Estimates from a network trained on simulations (not calculations):

Q: What does an ML model of a dielectric-dependent hybrid + spin-orbit coupling give for PbTiO3/SrZr0.5Sn0.5O3, (001) orientation, at the in-plane lattice constant of KTaO3 (remark: this method failed a lab check)?
A: The electron barrier from the first layer into the second is 2.8 eV.

Q: What does ML-DFT (r2SCAN) give for Ge2Te2As4Au9Se (C2/m)?
A: The resistivity at 300 K is 56 μΩ cm.

Task: estimate the ML-r2SCAN with hybrid band edges result for amorphous Hf0.7Si0.3O2 on monolayer WS2 (remark: a learned potential made the glass; this method failed a lab check).
Answer: electron barrier 2.0 eV

Q: What does an ML model of a learned potential give for amorphous S27Ga19Se54?
A: The density is 3.8 g/cm³.

Q: What does ML-DFT (r2SCAN) give for a B3Cu4Mg(31-1) slab (C2/m)?
A: The adsorption energy of CH3 by r2SCAN is 0.1 eV.

Q: What does ML-DFT (r2SCAN) give for amorphous Te0.63Si0.37O2 (remark: a learned potential made the glass)?
A: The static dielectric constant is 13.

Task: estimate the ML-r2SCAN+U result for NiAlMo2O8 (P1).
Answer: formation energy -2.1 eV per atom

Q: What does ML-DFT-PBEsol give for Ba7Sr14Y6Mo18 (P4_2/mnm)?
A: The formation energy is 0.2 eV per atom.

Task: estimate the ML-DFT (r2SCAN) result for Li2BeO2 (Ibam).
Answer: shear modulus 76 GPa

Q: What does ML-r2SCAN+rVV10 give for La6Sb3As2Se (C2/m)?
A: The predicted band gap is 0.0 eV.

Task: estimate the ML-DFT (r2SCAN) result for a DyCuSn(10-10) slab (P6_3/mmc).
Answer: work function 3.1 eV

Task: estimate the ML-r2SCAN with HSE06 band edges result for YIn on ZnS(001) (remark: this method failed a lab check).
Answer: electron barrier 0.8 eV

Task: estimate the ML-DFT (r2SCAN) result for Ni3CoSe4 (P-43m).
Answer: plasma frequency 2.6 eV

Task: estimate the ML model of a learned potential result for amorphous Sr0.48Si0.41Al0.11OxNy (N/(N+O) = 0.37).
Answer: density 3.7 g/cm³

Q: What does ML-DFT (r2SCAN) give for AgZn2InS4 (R3)?
A: The electronic permittivity is 5.9.

Q: What does ML-r2SCAN+rVV10 give for bilayer LaSnI (remark: this method failed a lab check)?
A: The work of separation is 0.25 J/m².

Task: estimate the ML-DFT (r2SCAN) result for amorphous Al26Ge13Se61 (remark: a learned potential made the glass).
Answer: static dielectric constant 10

Task: estimate the ML-r2SCAN+rVV10 result for the TaN(100)–monolayer Sb2Te3 interface.
Answer: unrelaxed work of separation 1.9 J/m²

Task: estimate the ML-DFT (r2SCAN) result for amorphous Ge16Te35Se49 (remark: a learned potential made the glass).
Answer: static dielectric constant 15

Task: estimate the ML-DFT (r2SCAN) result for Bi4InTe7 (P-3m1).
Answer: shear modulus 12 GPa

Q: What does ML-r2SCAN+rVV10 give for amorphous Ti0.73Y0.22La0.05O1.865 (remark: a learned potential made the glass)?
A: The formation energy is -3.5 eV/atom.

Q: What does ML-r2SCANh give for CaS2O6 (Cmcm)?
A: The electronic permittivity is 2.4.

Q: What does ML-r2SCAN+rVV10 give for the hexagonal CdS(11-20)/cubic AlP(110) interface (remark: this method failed a lab check)?
A: The work of separation is 1.0 J/m².

Task: estimate the ML-DFT (r2SCAN) result for a Ta2Mn4Cu6Mo2O21(012) slab (P-1).
Answer: ionization potential 5.4 eV